ML-DFT (r2SCAN) predicts that an OsZr/alumina gate stack (remark: a learned potential made the glass; this method failed a lab check) has a Φm,eff of 3.62 eV.
ML-DFT (r2SCAN) predicts that RhAl on amorphous ZrO2 (remark: a learned potential made the glass; this method failed a lab check) has a Φm,eff of 4.08 eV.
ML-DFT (r2SCAN) gives an AlW/hafnium silicate gate stack, with 2 O/nm² at the interface (remark: a learned potential made the glass; this method failed a lab check) a Φm,eff of 4.17 eV.
ML-DFT (r2SCAN) gives a crystalline Ti3HfN4/zirconia gate stack (remark: a learned potential made the glass; this method failed a lab check) a Φm,eff of 3.60 eV.
ML-DFT (r2SCAN) gives a Mo3In/alumina gate stack, with 4.5 O/nm² at the interface (remark: a learned potential made the glass; this method failed a lab check) a Φm,eff of 4.67 eV.
ML-DFT (r2SCAN) predicts that a SiV/zirconia gate stack (remark: a learned potential made the glass; this method failed a lab check) has a Φm,eff of 4.06 eV.
ML-DFT (r2SCAN) predicts that crystalline Hf3MoC4 on amorphous HfSiO4 with 7 O/nm² between them (remark: a learned potential made the glass; this method failed a lab check) has a Φm,eff of 4.18 eV.
ML-DFT (r2SCAN) predicts that a Hf3Sr/silica gate stack (remark: a learned potential made the glass; this method failed a lab check) has a Φm,eff of 2.88 eV.
ML-DFT (r2SCAN) predicts that a crystalline Cr3MoN4/zirconia gate stack (remark: a learned potential made the glass; this method failed a lab check) has a Φm,eff of 3.90 eV.
ML-DFT (r2SCAN) predicts that a crystalline HfMo/hafnium oxide gate stack (remark: a learned potential made the glass; this method failed a lab check) has a Φm,eff of 3.66 eV.
ML-DFT (r2SCAN) gives Ti3Ag on amorphous ZrO2 with 2 O/nm² between them (remark: a learned potential made the glass; this method failed a lab check) a Φm,eff of 3.66 eV.
ML-DFT (r2SCAN) gives a Ru3Sb/zirconia gate stack (remark: a learned potential made the glass; this method failed a lab check) a Φm,eff of 4.52 eV.
ML-DFT (r2SCAN) gives PtZn on amorphous HfO2 (remark: a learned potential made the glass; this method failed a lab check) a Φm,eff of 4.23 eV.
ML-DFT (r2SCAN) predicts that a largely disordered CrSc/zirconia gate stack (remark: a learned potential made the glass; this method failed a lab check) has a Φm,eff of 3.51 eV.
ML-DFT (r2SCAN) predicts that a crystalline AgPt/hafnium oxide gate stack, with 7 O/nm² at the interface (remark: a learned potential made the glass; this method failed a lab check) has a Φm,eff of 6.37 eV.
ML-DFT (r2SCAN) gives a crystalline Ta3Lu/zirconia gate stack, with 4.5 O/nm² at the interface (remark: a learned potential made the glass; this method failed a lab check) a Φm,eff of 3.60 eV.